Machine-learning estimates, not calculations

rutile (titania), In_Ti–Nb_Ti complex by surrogate HSE06 hybrid DFT → E_bind (> 0 is attractive) for In_Ti⁻ + Nb_Ti⁺ → (In_Ti–Nb_Ti)⁰ 0.05 eV
monoclinic hafnium dioxide, Br_O–W_Hf complex by surrogate HSE06 hybrid DFT → E_bind (> 0 is attractive) for Br_O³⁺ + W_Hf²⁺ → (Br_O–W_Hf)⁵⁺ -1.17 eV